{"formula": "Cs2AgI3Br8", "sg": "Amm2", "xc": "ML-r2SCAN+rVV10", "electron effective mass for density of states calculations [mₑ]": 1.59}